## HgCd<sub>2</sub>Te<sub>3</sub> (space group Cmc2<sub>1</sub>), substitutional thulium on the mercury site (Tm<sub>Hg</sub>), in the growth that favours it most
ML-r2SCAN+rVV10 with HSE06 band edges results
remark: further charges may be stable
ΔH<sub>f</sub> (E<sub>F</sub> = E<sub>VBM</sub> + E<sub>g</sub>/2): 1.0 eV

## NaVN<sub>2</sub> (space group Cmce), (100) face
ML-r²SCAN results
VBM depth below vacuum: 3.8 eV